Machine-learning estimates, not calculations

Crystal, Case, Functional, Remark, Ε(0/-1) above the valence band maximum [eV]
α-Al2O3, substitutional Zn on the Al sublattice paired with a Cr interstitial, surrogate HSE06, shallow levels aren't counted, 5.79